ML-r²SCAN+rVV10 gives FrCl2 (I4/mmm) a density of 4.29 g/cm³.